Approximate values from a learned model for known or invented materials (not first-principles results)

| Formula | Symmetry | System | Method | Remark | Result |
|---|---|---|---|---|---|
| HfOCl2 | Immm | - | ML-r²SCAN+rVV10 | - | predicted band gap 3.7 eV |
| RbTlCuAsSe4 | Fddd | neutral Cu vacancy, Cu-rich | ML-r2SCAN meta-GGA | - | defect formation energy 0.8 eV |
| RhCuGa2 | P4222 | - | ML-r2SCAN meta-GGA | - | plasma frequency 2.6 eV |
| TiAgAu4 | Cm | - | ML-r²SCAN+rVV10 | - | energy of formation -0.2 eV/atom |
| Al23.6Si11.8Hf6.7O29N29 glass | - | - | ML-r²SCAN with HSE06's shift | a learned potential made the glass; this method failed a lab check | predicted Tauc gap 4.2 eV |
| Cu(B4H4N2)(SeBN) | P21 | - | ML-r²SCAN+rVV10 | - | energy of formation -0.6 eV/atom |
| AgCr2S4 | Fd-3m | (310)-oriented surface | ML-r²SCAN+rVV10 | - | work function 5.6 eV |
| bilayer CuS2Br | - | - | ML-r²SCAN+rVV10 | this method failed a lab check | work of separation 0.27 J/m² |
| Na2PtRh2O6 | C2/m | - | ML-r2SCAN meta-GGA | - | mean electron mass 2.2 m_e |
| BiHf7Zr8O32 | P63 | (10-10)-oriented surface | ML-r2SCAN meta-GGA | - | ionization energy 6.4 eV |
| Al3Ge2IrO10 | R3 | Al on the Ir site (Al(Ir)), at the defect's most favorable μ limit | ML-r²SCAN with HSE06 band edges | further charges may be stable | formation energy with Fermi level in mid gap 0.0 eV |
| Pb3Zn2O8 | P21/c | - | ML-r2SCAN meta-GGA | - | bulk modulus 114 GPa |
| Al3Sc(111) on In2O3(01−12) (corundum structure) | - | - | ML-r²SCAN+rVV10 with HSE06 band edges | - | electron barrier -0.6 eV |
| Ta2VN2 | R-3m | (01-15)-oriented surface | ML-r2SCAN meta-GGA | - | work function 3.7 eV |
| Pu2Mg3Ni3Ge6H2O22 | C2 | - | ML-r²SCAN+U | without LO-TO splitting | top optical phonon 2012 cm-1 |
| amorphous Ta52P27B16Y5 oxide | - | - | ML-r²SCAN+rVV10 | a learned potential made the glass | formation energy -2.8 eV/atom |